A fitted model's guesses for known or invented materials:

[ML-r2SCAN+rVV10] Ag5S8 (P63/mcm, #193): volume = 21 Å³/atom
[ML-HSE] SrBi4Ti4O15 (C2/m): estimated least direct gap = 3.8 eV
[ML-r²SCAN] In5Ga5Ag2 (Fm-3m): states at the Fermi level = 0.37 per eV per atom
[ML-HSE] S5SiSr2Zn (Pnma, #62): estimated least direct gap with spin-orbit coupling = 3.8 eV